crystal  symmetry  method  result
AgBiS2  Cmme  ML-r2SCAN  optical dielectric constant calculated with r2SCAN 14
Mg3TeSe2  P-3m1  ML-r2SCAN and r2SCAN+rVV10  ion-clamped dielectric constant 6.6
RbLuF4  Pnma  ML-r2SCAN  optical dielectric constant calculated with r2SCAN 2.2
Cu2S  Ccce  ML-HSE06  ion-clamped dielectric constant 8
CaAu2F8  P21/c  ML-HSE06  ion-clamped dielectric constant 2.4
C9H8O4  P-1  ML-r2SCAN  ion-clamped dielectric constant 3.0
Mg3Fe2O4Br2  I4/mmm  ML-HSE06  ion-clamped dielectric constant 3.7
Ca2MgTeO6  P21/c  ML-HSE06  ion-clamped dielectric constant 3.3
Sr2AcSbO6  P2_1/c  ML-HSE06  ion-clamped dielectric constant 3.6
Ce3Tl12Zn2PdF30  P-1  ML-r2SCAN+U and HSE06  ion-clamped dielectric constant 3.1
Th2CdPb2Se4Br6Cl4  C2/m  ML-r2SCAN  ion-clamped dielectric constant 4.5
HgZnI4  I4_1cd  ML-HSE06  ion-clamped dielectric constant 4.3
FeGe4P4  P1  ML-HSE06  ion-clamped dielectric constant 14
Rb4Tl2Si2Ge4Pb6O21  P-1  ML-r2SCAN  optical dielectric constant calculated with r2SCAN 3.6
RaHf(AsO4)2  C2/m  ML-r2SCANh  ion-clamped dielectric constant 2.9
Sr4CaAu2O8  I4/mmm  ML-HSE06  ion-clamped dielectric constant 4.1
ZrTc3S7·3H2O  R-3  ML-HSE06  ion-clamped dielectric constant 6.4
Sr6Np6Ge3N19  Ima2  ML-r2SCAN  optical dielectric constant calculated with r2SCAN 8
AgCoIrF6  P-31c  ML-HSE06  ion-clamped dielectric constant 2.6
Ba2PrSbO6  R-3  ML-HSE06  ion-clamped dielectric constant 3.8
Ho2Cu(SO4)2(TeO3)2  P-1  ML-HSE06  ion-clamped dielectric constant 3.3
BaGe2O5  C2/c  ML-r2SCAN  ion-clamped dielectric constant 3.4
PbZr3O8  I-42m  ML-r2SCAN  ion-clamped dielectric constant 5.6
ZnGeBi6O12  R-3  ML-HSE06  ion-clamped dielectric constant 5.3